Values estimated by a neural network for materials that may not exist

Formula	Method	Remark	Unrelaxed W_sep [J m-2]
Ru3Ir on amorphous SiO2	ML-r2SCAN	a learned potential made the glass	0.8
crystalline W3Pt on amorphous HfSiO4	ML-r2SCAN	a learned potential made the glass	1.9
La3Ir on amorphous ZrO2 with 7 O/nm² between them	ML-r2SCAN	a learned potential made the glass	3.7
crystalline CoZrN2 on amorphous HfO2 with 2 O/nm² between them	ML-r2SCAN	a learned potential made the glass	3.5
crystalline Nb₃Pt/a-HfO₂ interface	ML-r2SCAN	a learned potential made the glass	3.3
crystalline Hf3WC4 on amorphous HfO2	ML-r2SCAN	a learned potential made the glass	2.1
largely disordered CrMg/a-Al₂O₃ interface, with 7 interfacial O atoms per nm²	ML-r2SCAN	a learned potential made the glass	2.6
Ti3Pd on amorphous ZrO2 with 7 O/nm² between them	ML-r2SCAN	a learned potential made the glass	3.9